{"compound": "SeO₂", "space_group": "P2₁", "system": "Mg_Se", "method": "ML-DD-RSH-CAM", "remark": "further charges may be stable", "(+/0) level relative to the valence band maximum [eV]": 1.82}
{"compound": "orthorhombic Mo₃Sc₂O₁₂", "system": "Scᵢ", "method": "ML-r2SCAN with HSE06 band edges", "remark": "further charges may be stable", "(+/0) level relative to the valence band maximum [eV]": 4.54}